# Learned estimates of DFT results for real and hypothetical materials

Cs₂LiInF₆ (space group No. 225) | ML-DFT-r2SCAN | energy spacing of the two uppermost valence bands 0.000 eV
YUH2Br4 (space group P-42m) | ML-r2SCAN+rVV10 | energy spacing of the two uppermost valence bands 0.005 eV
RbCsAgSb (space group P21/m) | ML-r2SCAN+rVV10 | energy spacing of the two uppermost valence bands 0.251 eV
BaCaB₂O₅ (space group No. 61) | ML-DFT-r2SCAN | energy spacing of the two uppermost valence bands 0.000 eV
Sr₂CuO₂I₂ (space group No. 139) | ML-r2SCAN+rVV10 | energy spacing of the two uppermost valence bands 0.438 eV
Tl₃NbSe₂S₂ (space group No. 42) | ML-r2SCAN+rVV10 | energy spacing of the two uppermost valence bands 0.328 eV
RbScPb (space group No. 129) | ML-DFT-r2SCAN | energy spacing of the two uppermost valence bands 0.002 eV
Cd3Cr9TeS15 (space group Pm) | ML-r2SCAN+rVV10 | energy spacing of the two uppermost valence bands 0.094 eV
ZrRhSn (space group F-43m) | ML-DFT-r2SCAN | energy spacing of the two uppermost valence bands 0.008 eV
Sn(AsI₄)F (space group No. 19) | ML-DFT-r2SCAN | energy spacing of the two uppermost valence bands 0.025 eV
C24H24O2Te6 (space group P-1) | ML-r2SCAN+rVV10 | energy spacing of the two uppermost valence bands 0.204 eV
Ba2CdSbP (space group P21/m) | ML-r2SCAN+rVV10 | energy spacing of the two uppermost valence bands 0.455 eV
Si3H16As2N2O8 (space group C2/c) | ML-r2SCAN+rVV10 | energy spacing of the two uppermost valence bands 0.002 eV
Sr₂InSbO (space group No. 11) | ML-r2SCAN+rVV10 | energy spacing of the two uppermost valence bands 0.647 eV
BiTi₂NbO₈ (space group No. 12) | ML-DFT-r2SCAN | energy spacing of the two uppermost valence bands 0.624 eV
ordered Cs₀.₅Li₀.₅SnF₃ (space group No. 146) | ML-r2SCAN+rVV10 | energy spacing of the two uppermost valence bands 0.669 eV
CrHf₃(PO₄)₆ (space group No. 146) | ML-DFT-r2SCAN | energy spacing of the two uppermost valence bands 0.001 eV
GaHf₂(PO₄)₃ (space group No. 167) | ML-DFT-r2SCAN | energy spacing of the two uppermost valence bands 0.003 eV
AuGePSe₃ (space group No. 2) | ML-r2SCAN+rVV10 | energy spacing of the two uppermost valence bands 0.320 eV
Rb₄Be₃O₅ (space group No. 15) | ML-DFT-r2SCAN | energy spacing of the two uppermost valence bands 0.001 eV
Fr₃Cs₂Rb₁₀Zn₅Br₂₅ (space group No. 17) | ML-r2SCAN+rVV10 | energy spacing of the two uppermost valence bands 0.001 eV
PbTcO₄Br (space group No. 31) | ML-DFT-r2SCAN | energy spacing of the two uppermost valence bands 0.003 eV
FrTaCl6 (space group R-3m) | ML-r2SCAN+rVV10 | energy spacing of the two uppermost valence bands 0.001 eV
CaLaF₅ (space group No. 123) | ML-DFT-r2SCAN | energy spacing of the two uppermost valence bands 0.061 eV
MgSiN₂ (space group No. 15) | ML-DFT-r2SCAN | energy spacing of the two uppermost valence bands 0.054 eV
Rb₃GaO₃ (space group No. 12) | ML-DFT-r2SCAN | energy spacing of the two uppermost valence bands 0.005 eV
Mg2Co2Si3Se4S (space group P63mc) | ML-DFT-r2SCAN | energy spacing of the two uppermost valence bands 0.005 eV
BaMg(SeO₄)₂ (space group No. 148) | ML-DFT-r2SCAN | energy spacing of the two uppermost valence bands 0.000 eV
C₁₆H₁₂O (space group No. 2) | ML-DFT-r2SCAN | energy spacing of the two uppermost valence bands 0.069 eV
Cs₂Hg₆Se₇ (space group No. 102) | ML-r2SCAN+rVV10 | energy spacing of the two uppermost valence bands 0.002 eV
Cs4YBr5 (space group I4) | ML-r2SCAN+rVV10 | energy spacing of the two uppermost valence bands 2.086 eV
Cu₃SnO₅ (space group No. 4) | ML-r2SCAN+rVV10 | energy spacing of the two uppermost valence bands 0.004 eV